Estimated by a model fitted to DFT

{"formula": "diamond-cubic Ge", "case": "Li–Te complex (Li_i–Te_Ge)", "xc": "ML-predicted hybrid DFT (HSE06)", "binding energy (positive if they attract) (Te_Ge(+2) + Li_i(+1) + 2 e⁻ → Te_Ge–Li_i(+1)) [eV]": 0.06}
{"formula": "zinc-blende SiC", "case": "vacancy–P complex (V_C–P_Si)", "xc": "ML-estimated hybrid DFT (HSE06)", "remark": "shallow levels aren't counted", "transition level above valence band (+1/0) [eV]": 1.9}
{"formula": "monoclinic HfO2", "sg": "P2_1/c", "case": "Sr–Be complex (Sr_Hf–Be_Hf)", "xc": "ML-hybrid DFT (HSE06)", "remark": "shallow levels aren't counted", "transition level below conduction band (-2/-4) [eV]": 3.28}
{"formula": "2H-AlN", "case": "Si–P complex (Si_Al–P_N)", "xc": "surrogate hybrid DFT (HSE06)", "remark": "shallow levels aren't counted", "transition level above valence band (+2/+1) [eV]": 0.26}
{"formula": "wurtzite GaN", "case": "Mn–C complex (Mn_i–C_N)", "xc": "ML-hybrid DFT (HSE06)", "remark": "shallow levels aren't counted", "transition level below conduction band (0/-1) [eV]": 0.07}
{"formula": "zinc-blende SiGe", "sg": "F-43m", "case": "Pd on Ge's site next to interstitial Cr, an ordered alloy", "xc": "ML-predicted hybrid DFT (HSE06)", "binding energy (positive if they attract) (Fermi level at mid-gap) [eV]": 1.3}
{"formula": "monoclinic ZrO2", "sg": "P2_1/c", "case": "Cr_i migration, neutral", "xc": "estimated DFT (r2SCAN)", "migration barrier [eV]": 2.39}
{"formula": "α-Al2O3", "case": "Sc–Hf complex (Sc_Al–Hf_Al)", "xc": "ML-estimated hybrid DFT (HSE06)", "binding energy (positive if they attract) (Fermi level at the valence band's top) [eV]": -0.08}
{"formula": "InP", "sg": "F-43m", "case": "N migration by the interstitial mechanism, zinc-blende, charge -3", "xc": "surrogate hybrid DFT (HSE06)", "migration barrier [eV]": 1.73}
{"formula": "beta-Ga2O3", "sg": "C2/m", "case": "Cu–Al complex (Cu_i–Al_Ga)", "xc": "ML-predicted hybrid DFT (HSE06)", "remark": "shallow levels aren't counted", "transition level above valence band (+2/+1) [eV]": 1.92}
{"formula": "HfZrO4", "sg": "Pc", "case": "Te–F complex (Te_O–F_O), an ordered alloy", "xc": "ML-hybrid DFT (HSE06)", "remark": "shallow levels aren't counted", "transition level above valence band (-1/-3) [eV]": 5.28}
{"formula": "diamond cubic Si", "case": "C–Re complex (C_i–Re_Si)", "xc": "ML-hybrid DFT (HSE06)", "binding energy (positive if they attract) (Re_Si(0) + C_i(-1) → Re_Si–C_i(-1)) [eV]": 1.84}
{"formula": "α-quartz GeO2", "sg": "P3_121", "case": "Te_i migration, +2 charge state", "xc": "surrogate DFT (r2SCAN)", "migration barrier [eV]": 0.9}
{"formula": "α-quartz SiO2", "case": "K–Cd complex (K_i–Cd_Si)", "xc": "surrogate hybrid DFT (HSE06)", "remark": "shallow levels aren't counted", "transition level above valence band (+1/0) [eV]": 1.11}
{"formula": "cubic Sc2O3", "sg": "Ia-3", "case": "Cd on Sc's site next to Ti on Sc's site", "xc": "ML-hybrid DFT (HSE06)", "binding energy (positive if they attract) (Cd_Sc(-1) + Ti_Sc(0) → Cd_Sc–Ti_Sc(-1)) [eV]": 0.11}
{"formula": "diamond-cubic C", "sg": "Fd-3m", "case": "Zn_i migration, neutral", "xc": "ML-estimated DFT (r2SCAN)", "migration barrier [eV]": 2.64}
{"formula": "bixbyite In2O3", "case": "La–C complex (La_In–C_O)", "xc": "ML-estimated hybrid DFT (HSE06)", "remark": "shallow levels aren't counted", "transition level above valence band (+6/+4) [eV]": 1.45}
{"formula": "2H-MoS2", "sg": "P63/mmc", "case": "Cu on Mo's site next to interstitial Na", "xc": "estimated hybrid DFT (HSE06)", "binding energy (positive if they attract) (Cu_Mo(-1) + Na_i(+1) → Cu_Mo–Na_i(0)) [eV]": 0.66}
{"formula": "2H-WS2", "case": "Mo–La complex (Mo_W–La_W)", "xc": "estimated hybrid DFT (HSE06)", "binding energy (positive if they attract) (La_W(-2) + Mo_W(0) → La_W–Mo_W(-2)) [eV]": -0.08}
{"formula": "InGaZnO4", "sg": "P2/m", "case": "K on Zn's site next to Si on Ga's site, an ordered alloy", "xc": "surrogate hybrid DFT (HSE06)", "binding energy (positive if they attract) (between neutral defects) [eV]": 2.9}
{"formula": "anatase TiO2", "sg": "I41/amd", "case": "Re on Ti's site next to Si on Ti's site", "xc": "ML-hybrid DFT (HSE06)", "binding energy (positive if they attract) (between neutral defects) [eV]": 0}
{"formula": "rhombohedral LaAlO3", "case": "P–Ca complex (P_O–Ca_Al)", "xc": "ML-hybrid DFT (HSE06)", "remark": "shallow levels aren't counted", "transition level above valence band (0/-1) [eV]": 2.68}
{"formula": "zinc-blende AlAs", "sg": "F-43m", "case": "W_i migration, neutral", "xc": "ML-estimated DFT (r2SCAN)", "migration barrier [eV]": 1.63}
{"formula": "zinc-blende GaAs", "sg": "F-43m", "case": "S_i migration, +1 charge state", "xc": "ML-estimated DFT (r2SCAN)", "migration barrier [eV]": 1.04}